Rough figures, taken from calculations and perturbed at random

h-BN, N substituting for B beside C replacing a B atom; approximate HSE06; thermodynamic +1/0 level above the valence band: 3.18 eV
ZnTe [F-43m], first-neighbour pair formed by interstitial H and P at a site normally held by Te; approximate HSE06; transition level above valence band (0/-2): 1.82 eV
wurtzite ZnO [P63mc], N atom occupying an O site; approximate HSE06 (remark: the host may rearrange around N_O(+3)); +3/0 level, VBM-referenced: 0.16 eV
4H-SiC, N_i defect in the first coordination shell of one Si atom in place of a host C atom; approximate HSE06 (remark: Si_C–N_i(+3) can rearrange into a lower defect; Si_C–N_i can rearrange into a lower defect); ε(+3/+1) − E_V: 1.22 eV
silicon, first-neighbour pair formed by Sb at a site normally held by Si and a single Sb atom replacing Si; approximate HSE06; +1/0 thermodynamic level (from VBM): 0.61 eV
m-ZrO2, complex of the V_O defect and F substituting for O at nearest-neighbour separation; approximate HSE06 (remark: at or just beyond a band edge in HSE06); position of the -1/-2 level above the VBM: 5.89 eV
monoclinic HfO2 [P21/c], substitutional Ba on the Hf site and one Ta atom in place of a host Hf atom on neighbouring sites; approximate HSE06 (remark: the host may rearrange around Ba_Hf–Ta_Hf(+2); a lower state of Ba_Hf–Ta_Hf(+2) may be missing; the host may rearrange around Ba_Hf–Ta_Hf(+1)); position of the +2/+1 level above the VBM: 1.05 eV